Neural-network predictions for known or invented materials (not calculations):

rhombohedral AlF3(10-11) on a hexagonal ZnO(10-10) substrate
functional: ML-r2SCAN+rVV10
interfacial dipole: 2.52 eV

cubic LiH(100) on an orthorhombic BaAu2P4(111) substrate
functional: ML-r2SCAN+rVV10
interfacial dipole: -0.95 eV

Fm-3m Co2FeAl(100) on P-4m2 AlInP2(100) [zincblende (110)]
functional: ML-r2SCAN+rVV10
interfacial dipole: -0.53 eV

P-4m2 AlInAs2(112) [zincblende (110)] on Pm-3m BaSnO3(100)
functional: ML-r2SCAN+rVV10
interfacial dipole: 0.98 eV

SiO2(101) [I-42d] on a cubic K2Se(110) substrate
functional: ML-r2SCAN+rVV10
interfacial dipole: 3.45 eV

cubic Bi2Ir2O7(100) on a cubic MgS(100) substrate
functional: ML-r2SCAN+rVV10
interfacial dipole: 0.18 eV

orthorhombic KCuO2(110) on a tetragonal MgF2(100) substrate
functional: ML-r2SCAN+rVV10
interfacial dipole: -2.00 eV

tetragonal AlGaAs2(100) [zincblende (110)] on an orthorhombic Ca2SnO4(010) substrate, lattice match 4
functional: ML-r2SCAN+rVV10
interfacial dipole: 1.15 eV

Fm-3m YP(100) on I-4 Cu2ZnSnS4(100), fit 2
functional: ML-r2SCAN+rVV10
interfacial dipole: -0.99 eV

rhombohedral Al2O3(0001) on a hexagonal CuScO2(11-20) substrate, lattice match 3
functional: ML-r2SCAN+rVV10
interfacial dipole: 0.52 eV

tetragonal TiAl3(101) on a tetragonal Cs2HgO2(001) substrate
functional: ML-r2SCAN+rVV10
interfacial dipole: 1.94 eV

cubic NaI(110) on a cubic ZnS(100) substrate, lattice match 2
functional: ML-r2SCAN+rVV10
interfacial dipole: -0.70 eV

rhombohedral Ge4As2Te7(0001) on a trigonal AgScSe2(10-10) substrate
functional: ML-r2SCAN+rVV10
interfacial dipole: -0.57 eV

Fm-3m ThO2(110) on R-3m Cs2O(0001)
functional: ML-r2SCAN+rVV10
interfacial dipole: 0.42 eV

Pm-3m YB6(111) on C2/m Al2O3(100)
functional: ML-r2SCAN+rVV10
interfacial dipole: 0.79 eV

cubic MgPd(100) on an orthorhombic ScAlN2(010) [wurtzite (10-10)] substrate
functional: ML-r2SCAN+rVV10
interfacial dipole: 1.82 eV

Pnna SnWO4(010) on R-3m KNdTe2(10-14)
functional: ML-r2SCAN+rVV10
interfacial dipole: -0.18 eV

cubic Mo(100) on an orthorhombic Mg2PN3(100) substrate
functional: ML-r2SCAN+rVV10
interfacial dipole: 2.12 eV

cubic Mg3NF3(100) on a tetragonal ThOSe(001) substrate
functional: ML-r2SCAN+rVV10
interfacial dipole: -0.73 eV

cubic ZnS(110) on a tetragonal SnO2(110) substrate
functional: ML-r2SCAN+rVV10
interfacial dipole: -0.48 eV

Fm-3m TiN(100) on F-43m InAs(110)
functional: ML-r2SCAN+rVV10
interfacial dipole: -1.71 eV

cubic TbNiSb(110) on a cubic InAs(110) substrate
functional: ML-r2SCAN+rVV10
interfacial dipole: -0.71 eV

hexagonal Dy(10-10) on a cubic NaI(110) substrate
functional: ML-r2SCAN+rVV10
interfacial dipole: 0.97 eV

cubic Cu(111) on a rhombohedral TeO3(10-11) substrate
functional: ML-r2SCAN+rVV10
interfacial dipole: -2.65 eV

triclinic In4Sn3O12(01-1) on an orthorhombic SrSi6N8(110) substrate, lattice match 2
functional: ML-r2SCAN+rVV10
interfacial dipole: -0.21 eV

Ibam SiSe2(010) on I-42d CuPN2(101)
functional: ML-r2SCAN+rVV10
interfacial dipole: -0.80 eV

cubic SrTiO3(110) on a monoclinic HfZrO4(102) [ferroelectric hafnia (210)] substrate
functional: ML-r2SCAN+rVV10
interfacial dipole: -0.04 eV

orthorhombic PtSi(011) on a tetragonal CaMoO4(001) substrate, lattice match 3
functional: ML-r2SCAN+rVV10
interfacial dipole: 0.93 eV

Pm-3m YPd3(111) on Fm-3m SrS(100)
functional: ML-r2SCAN+rVV10
interfacial dipole: 1.55 eV

Cmcm InBr(111) on Fm-3m SrS(100), fit 2
functional: ML-r2SCAN+rVV10
interfacial dipole: 0.95 eV

orthorhombic SrZrO3(001) on a hexagonal CrSi2(10-10) substrate
functional: ML-r2SCAN+rVV10
interfacial dipole: -0.85 eV

trigonal SiO2(01-11) on a tetragonal KAlF4(001) substrate
functional: ML-r2SCAN+rVV10
interfacial dipole: 0.39 eV